SrAu2O4(112) [I4_1/a] covered by Na2S(110) [Fm-3m]
functional: ML-r²SCAN+rVV10 with HSE06 band edges
hole barrier from Na2S into SrAu2O4: 0.25 eV

P63mc CdS(11-20) on Pbam Pb3O4(100)
functional: ML-r²SCAN+rVV10 with HSE06 band edges
hole barrier from CdS into Pb3O4: 0.13 eV

AlWO4(20-1) [C2/m] covered by MgAl2O4(110) [Fd-3m]
functional: ML-r²SCAN+rVV10 with HSE06 band edges
hole barrier from MgAl2O4 into AlWO4: -1.07 eV

NaTlO2(10-11) [R-3m] covered by Ba4As2O(001) [I4/mmm]
functional: ML-r²SCAN+rVV10 with HSE06 band edges
hole barrier from Ba4As2O into NaTlO2: 2.24 eV

P63mc InN(0001)A on Immm Na2PtO2(011)
functional: ML-r²SCAN+rVV10 with HSE06 band edges
hole barrier from InN into Na2PtO2: 0.49 eV

Pm-3m CsPbBr3(110) on Fddd Sc2Te3(001)
functional: ML-r²SCAN+rVV10 with HSE06 band edges
hole barrier from CsPbBr3 into Sc2Te3: -0.79 eV

ScAl3C3(0001) [P6_3/mmc] covered by PbClF(001) [P4/nmm]
functional: ML-r²SCAN+rVV10 with HSE06 band edges
hole barrier from PbClF into ScAl3C3: -4.27 eV

Fm-3m LiF(100) on R-3c Al2O3(01-12)
functional: ML-r²SCAN+rVV10 with HSE06 band edges
hole barrier from LiF into Al2O3: -2.98 eV

TaVO5(100) [Pnma] covered by HfO2(110) [Pca2_1]
functional: ML-r²SCAN+rVV10 with HSE06 band edges
hole barrier from HfO2 into TaVO5: 0.98 eV

BAs(110) [F-43m] covered by ZrCoBi(110) [F-43m]
functional: ML-r²SCAN+rVV10 with HSE06 band edges
hole barrier from ZrCoBi into BAs: -0.35 eV

Ga7Te10(01-12) [R32] covered by CaF2(110) [Fm-3m]
functional: ML-r²SCAN+rVV10 with HSE06 band edges
hole barrier from CaF2 into Ga7Te10: -4.98 eV

BaF2(111) [Fm-3m] covered by Ge2ON2(110) [Cmc2_1]
functional: ML-r²SCAN+rVV10 with HSE06 band edges
hole barrier from Ge2ON2 into BaF2: 2.85 eV